Machine-learning estimates, not calculations

[estimated HSE06] polar orthorhombic HfO2, nearest-neighbor pair of substitutional N on the O sublattice and Fe on the Hf site: energy released by the reaction Fe_Hf(-1) + N_O(0) → Fe_Hf–N_O(-1) = 0.47 eV